Output of a DFT surrogate for possibly hypothetical materials:

Calculations on IrZr6N in P-1, #2 with ML-r²SCAN yield an imaginary dielectric function ε2 (interband only) at 0.75 eV of 46.5.
Calculations on Pd3Y2 in Immm, #71 with ML-r²SCAN yield an unscreened free-carrier plasma energy ħω_p of 4.34 eV.
Calculations on Dy2TeS2 in Immm with ML-r²SCAN yield an integrated molar absorption coefficient of the strongest IR band of 1046 km/mol.
With ML-HSE, we obtain for MnMgGe2O6 in C2/c, #15 a sub-bandgap reflectance of 0.083.
With ML-r²SCAN, we obtain for SnPt2 in P63/mmc, #194 a predicted band gap with SOC of 0.00 eV.
Calculations on Mn4Ag3LaO12 in Im-3, #204 with ML-r²SCAN+U yield a wavelength of the dip in R(λ) of 562 nm.
With ML-r²SCAN, we obtain for Ru2MoV in P4/mmm, #123 a reflectance at 633 nm of 65.2 %.
With ML-r²SCAN+rVV10, we obtain for IrRhTe4 in P2/m, #10 a stiffness coefficient c66 of 22.6 GPa.
Calculations on IrRhTi2 in I4/mmm, #139 with ML-r²SCAN yield a stiffness coefficient c12 of 184 GPa.
With ML-r²SCAN, we obtain for Cs2SrN12 in Cmcm, #63 a ΔE(VB1–VB2) of 0.002 eV.
Calculations on Ba2PdSn in P21/m with ML-r²SCAN yield an imaginary dielectric function ε2 (interband only) at 0.75 eV of 18.6.
Calculations on the In0.125Al0.5625Ga0.3125N/AlGaN (Al content 93.75%) heterojunction, (0001) orientation, at the in-plane lattice constant of GaN with ML-HSE06 + spin-orbit coupling yield a predicted Eg(In0.125Al0.5625Ga0.3125N) of 3.70 eV.
With ML-r²SCAN, we obtain for Ru3V2 in Immm, #71 an ε′(633 nm) of 8.9.
With ML-r²SCAN, we obtain for Ga5Ti2Hf in Pmm2, #25 a vt of 3.12 km/s.
Calculations on Nb2HfCs2Se6 in C2/m, #12 with ML-r²SCAN+rVV10 yield a best-axis ρλ of 36.3 ×10⁻¹⁶ Ω m².
With ML-r²SCAN, we obtain for Au4PdZrMg2Sr2 in P-4m2, #115 a lowest plasmon excitation energy of 10.0 eV.